compound	space group	functional	hydrostatic bulk modulus [GPa]
Cs$_2$Te$_5$	C2/m, monoclinic	ML-r2SCAN+rVV10	16